Estimates from a network trained on simulations for materials that may not exist

Crystal  Symmetry  Functional  Formation energy [eV/atom]
Ba2Ca4HfS8  P3m1  ML-r2SCAN  -2.28